# Learned estimates of DFT results for known or invented materials

At the ML-r²SCAN+D3 level, amorphous Ga33Si17S31Te19 (remark: a learned potential made the glass) shows an estimated energy gap excluding band tails of 1.75 eV.